Estimates, from a fitted model

For each compound: ML-estimated band-gap energy [electronvolts]; ML-estimated thermal conductivity [W/(m K)]; ML-estimated highest Γ-point phonon frequency [cm⁻¹]
Cs2VAgTe2.8S1.2 | 1.01, 0.51, 412
FeGa0.1Si0.9 | 0.39, 17, 456
Ag3Co2Sb0.8P0.2O6 (space group C2/m, no. 12) | 1.81, 1.9, 754
FeSCl | 1.63, 4.9, 454
Ba3Sb0.6As0.4N | 1.01, 0.9, 445
Se11 Ta2 Te1 Tl3 | 1.10, 0.54, 285
SrCuSbS3 | 1.78, 0.78, 331
Cu1 In1 S6 Zr2 | 1.25, 1.3, 376
As0.9P0.1 | 0.59, 3.7, 369
Cr1 H1 Nd1 O5 (space group P2_1/c, no. 14) | 2.48, 2.0, 1826
Ho2 O6 Te1 | 4.22, 3.6, 764
Nd2ZnMnO6 | 2.10, 2.3, 653
LaSe0.1S1.9 | 2.36, 1.3, 373
Zr0.33Ti0.67S3 | 1.24, 3.0, 558
Cs2AgBiBr5.94I0.06 | 2.15, 0.34, 178
Na7In6Ga3Se5S12 | 2.87, 1.2, 381